ML-r2SCAN meta-GGA predicts that O7Pa2Pb2 (space group No. 1) has a total infrared intensity of 13789 km/mol.